| compound | symmetry | case | method | O adsorption energy (HSE06+D4) [eV] |
|---|---|---|---|---|
| BeSiSb<sub>2</sub> | No. 51 | (0 0 1)-oriented surface | an ML model of the study of adsorption in HSE06+D4 (starting from r²SCAN+rVV10's structures) | -0.69 |